Estimates, from a fitted model

compound | ML-estimated band gap [eV]
GeOPt: 1.24
Zr₀.₅₅Ti₀.₄₅S₃ [P2₁/m]: 1.42
CsScTe₂: 1.78
Zn₁.₁Ga₁.₈Ge₀.₀₉Ti₀.₀₁O₄: 4.50
Ba₀.₉₅Sr₀.₀₅C₂O₅N₄H₆: 4.94
AgCu₃K₂Se₇V: 0.92
Eu4C3O4: 1.73
AgAl0.8Ga0.2Te2: 1.97
KYbMgS₃: 2.69
Cs₀.₃₆Sn₀.₂Se₀.₈Te₀.₆₄: 1.34
BaBeGeS₄: 3.53
SnSe₀.₉I₀.₁: 0.92
Sr0.87Sn0.13Se [Fm-3m]: 2.63
GaOF [Pmmn]: 6.07
Li₂PtCl₆: 2.08
Ca₂.₅₅Gd₁.₄₅Bi₃: 0.17